Estimates for ideal, clean interfaces

Task: estimate the ML-estimated r2SCAN+rVV10 result for Ta2Ni(110) [I4/mcm]/FeNi3(111) [Pm-3m].
Answer: W_sep 5.3 J m-2

Task: estimate the ML-estimated r2SCAN+rVV10 result for Pm-3m NiAl(110) on P63/mmc MnTe(0001) (remark: this method failed a lab check: work of separation).
Answer: W_sep 0.98 J m-2

Task: estimate the ML-estimated r2SCAN+rVV10 result for Ti5Se4(100) [I4/m]/SiGe(110) [F-43m] (remark: this method failed a lab check: work of separation).
Answer: W_sep 1.2 J m-2

Task: estimate the ML-estimated r2SCAN+rVV10 result for Mo(100) [Im-3m]/TbMg(110) [Pm-3m].
Answer: W_sep 3 J m-2

Q: What does ML-estimated r2SCAN+rVV10 give for LaRh2(111) [Fd-3m]/CaI2(0001) [P-3m1] (remark: this method failed a lab check: work of separation)?
A: The W_sep is 0.52 J m-2.

Task: estimate the ML-estimated r2SCAN+rVV10 result for Co(0001) [P6_3/mmc]/Al(111) [Fm-3m].
Answer: W_sep 3.63 J m-2

Q: What does ML-estimated r2SCAN+rVV10 give for DyH2(111) [Fm-3m]/LaGaO3(110) [Pnma] (remark: this method failed a lab check: work of separation)?
A: The W_sep is 1.4 J m-2.

Q: What does ML-estimated r2SCAN+rVV10 give for P-3m1 CaZn2P2(10-11) on P-421m BaTe3(001)?
A: The W_sep is 0.34 J m-2.

Q: What does ML-estimated r2SCAN+rVV10 give for Pm-3m NbIr3(100) on P63/mmc Cd(0001)?
A: The W_sep is 3.23 J m-2.

Task: estimate the ML-estimated r2SCAN+rVV10 result for R32 Ni3S2(10-11) on F-43m SiC(110) (remark: this method failed a lab check: work of separation).
Answer: W_sep 1.79 J m-2

Q: What does ML-estimated r2SCAN+rVV10 give for P63/mmc Ti2InN(10-10) on Cmcm BaZnOS(110) (remark: this method failed a lab check: work of separation)?
A: The W_sep is 1.7 J m-2.

Q: What does ML-estimated r2SCAN+rVV10 give for TmAu(110) [Pm-3m]/Sr2ZnN2(110) [I4/mmm] (remark: this method failed a lab check: work of separation)?
A: The W_sep is 1.75 J m-2.

Q: What does ML-estimated r2SCAN+rVV10 give for R3m InSe(0001) on Fm-3m Rb2SnCl6(110)?
A: The W_sep is 0.16 J m-2.

Q: What does ML-estimated r2SCAN+rVV10 give for SiC(100) [F-43m]/NaI(110) [Fm-3m]?
A: The W_sep is 0.68 J m-2.

Q: What does ML-estimated r2SCAN+rVV10 give for C2/c SnNb2O6(001) on R-3 ZnGeO3(0001)?
A: The W_sep is 0.79 J m-2.

Q: What does ML-estimated r2SCAN+rVV10 give for P63/mmc Be(0001) on R-3m Ba2NF(10-14) (remark: this method failed a lab check: work of separation)?
A: The W_sep is 1 J m-2.

Task: estimate the ML-estimated r2SCAN+rVV10 result for Cr5B3(001) [I4/mcm]/LaCuOS(001) [P4/nmm] (remark: this method failed a lab check: work of separation).
Answer: W_sep 3.51 J m-2

Q: What does ML-estimated r2SCAN+rVV10 give for I4/mcm CuAl2(101) on C2/m Ga4GeO8(20-1) (remark: this method failed a lab check: work of separation)?
A: The W_sep is 1.01 J m-2.

Q: What does ML-estimated r2SCAN+rVV10 give for CoGe2(110) [Cmce]/FeSe2(101) [Pnnm] (remark: this method failed a lab check: work of separation)?
A: The W_sep is 1.83 J m-2.

Q: What does ML-estimated r2SCAN+rVV10 give for Ni3Sn4(001) [C2/m]/InTe(111) [Fm-3m]?
A: The W_sep is 1.27 J m-2.

Task: estimate the ML-estimated r2SCAN+rVV10 result for P-3m1 NiTe2(0001) on Pm-3m MgAu(110).
Answer: W_sep 1.02 J m-2

Task: estimate the ML-estimated r2SCAN+rVV10 result for Mg2Si(110) [Fm-3m]/SiC(100) [F-43m].
Answer: W_sep 3.28 J m-2

Q: What does ML-estimated r2SCAN+rVV10 give for LaTaO4(001) [P2_1/c]/YNiSb(110) [F-43m]?
A: The W_sep is 1.31 J m-2.

Task: estimate the ML-estimated r2SCAN+rVV10 result for Al(111) [Fm-3m]/HfRu(110) [Pm-3m].
Answer: W_sep 3.38 J m-2

Q: What does ML-estimated r2SCAN+rVV10 give for Na(100) [Im-3m]/LaAsTe(101) [Pnma] (remark: this method failed a lab check: work of separation)?
A: The W_sep is 0.84 J m-2.

Q: What does ML-estimated r2SCAN+rVV10 give for TiAlN2(001) [P4/mmm] [rock salt (100)]/Al2O3(100) [C2/m] (remark: this method failed a lab check: work of separation)?
A: The W_sep is 2.86 J m-2.

Q: What does ML-estimated r2SCAN+rVV10 give for P63/mmc GaS(0001) on I41/a SrAu2O4(100)?
A: The W_sep is 0.38 J m-2.

Q: What does ML-estimated r2SCAN+rVV10 give for Cu3Al(021) [Pmmn]/Nb6C5(110) [C2/m]?
A: The W_sep is 3.14 J m-2.

Task: estimate the ML-estimated r2SCAN+rVV10 result for Cmcm Pd3S(111) on I4/mmm Mn2Au(001).
Answer: W_sep 3.25 J m-2

Q: What does ML-estimated r2SCAN+rVV10 give for Cs2S3(110) [Cmc2_1]/InSe(0001) [P6_3/mmc]?
A: The W_sep is 0.21 J m-2.

Q: What does ML-estimated r2SCAN+rVV10 give for Th(100) [Fm-3m]/W(100) [Pm-3n]?
A: The W_sep is 4.28 J m-2.

Task: estimate the ML-estimated r2SCAN+rVV10 result for Ac(100) [Fm-3m]/SiGe(110) [F-43m] (remark: this method failed a lab check: work of separation).
Answer: W_sep 2.35 J m-2